formula; space group; theory; predicted electronic band gap [eV]
Nb2TiSr2Rb2O10; Ccc2; ML-r2SCAN; 2.23